The following values are all machine-learning estimates of the named functional's results, rather than calculations or measurements. Some random noise has been added.

For an interstitial Mn atom immediately neighbouring an extra Ni atom between lattice sites in fluorite CaF2, the ML-predicted HSE06 binding energy (energy released when two neutral defects form a neutral pair) is 0.4 eV.
Going by ML-predicted r2SCAN+rVV10, the relaxed film-substrate work of separation for the Au(111)/Nb-ended NbB2(0001) (aluminium diboride structure) boundary decorated with 13.0 atoms/nm² of F (remark: this method has passed no lab check, and failed one on pairs that react) should be about 0.3 J/m2.
With exchange and correlation described by ML-predicted r2SCAN, the segregation energy (final minus initial energy as the dopant leaves the semiconductor interior for the best interface site) for Ga substituting for Si in the interfacial region of Ti5Si3/SiGe(001) (remark: an idealized interface) is -0.5 eV.
For a system consisting of the Nb interstitial and Mo substituting for Ce in adjacent positions in the CeO2 lattice, the ML-predicted HSE06 neutral-pair binding energy is about 1.6 eV.
